All values below are estimates from a machine-learned model of what the named method would give, not calculations or measurements. Some random noise has been added.

[ML-r2SCAN] The relaxed film-substrate work of separation for an interface holding 2.3 atoms of Cl per square nanometre between NiAl(110) and LiAlO2(100) (γ-LiAlO2 structure) (remark: not checked against measurements) is 0.0 J/m².
This section concerns an interstitial F atom as a nearest neighbour of interstitial Mn in WS2 (P63/mmc), whose binding energy (neutral pair relative to its separate neutral parts, positive if bound) in ML-HSE06 is 2.1 eV.
Checked the ML-r2SCAN best-site segregation energy (interface minus semiconductor interior) for the As_Si substitutional defect at the plane of contact between Yb3Si5 and SiGe(001) (remark: an idealized interface) and got -2.13 eV.
ML-HSE06 predicts the neutral-state binding energy for the In-on-Cd substitution as a nearest neighbour of interstitial Sc in zinc-blende CdTe to be 1.0 eV.
At the ML-r2SCAN level, the dopant segregation energy (positive if the dopant prefers the semiconductor interior to every interface site) for P occupying one Si site at the junction of amorphous Zr0.9Y0.1O1.95 and Si(001) (remark: an idealized interface; a learned potential made the glass) is -0.4 eV.
With the ML-r2SCAN+rVV10 functional, the relaxed work of separation for Co(0001) on LiF(001) (rock salt structure) with 7.9e14 atoms/cm² of Si trapped beneath the film (remark: this method failed a lab check: a work of adhesion's change between two substrates) works out to about 0.40 J/m².
Note that the ML-r2SCAN dopant segregation energy for Cr3Ge on SiGe(001) with a substitutional Zn atom at the interface (remark: an idealized interface) is about -1.0 eV.
Modelling CaF2(111) (fluorite structure) covered first with Al impurities at 1.0e15 cm⁻² and then with Pt(111) (remark: not checked against measurements) with ML-r2SCAN, one finds that the interfacial work of separation is about 0.07 J/m².
For the defect-pair binding energy of the C vacancy as a nearest neighbour of La occupying one Si site in 4H-SiC (remark: all defects neutral), ML-HSE06 yields 5.0 eV.
